Ca6Bi2AsP in P2_1/c, Se_P defect, in the growth that favours it most | ML-r2SCAN+rVV10 with HSE06 band edges (remark: further charges may be stable) | formation energy at the VBM for charge state -1: 3.22 eV
MgZnTeSe in R3m, F_Se defect, in the growth that favours it most | ML-r2SCAN+rVV10 with HSE06 band edges (remark: further charges may be stable) | formation energy at the VBM for charge state -1: 3.73 eV
GaTaO4 in C2/m, V_O defect, in the growth that favours it most | ML-r2SCAN with HSE06 band edges (remark: further charges may be stable) | formation energy at the VBM for charge state -1: 7.01 eV
Ca4Al2Si2O11 in C2, As on Si's site, in the growth that favours it most | ML-r2SCAN with HSE06 band edges (remark: further charges may be stable) | formation energy at the VBM for charge state -1: 5.60 eV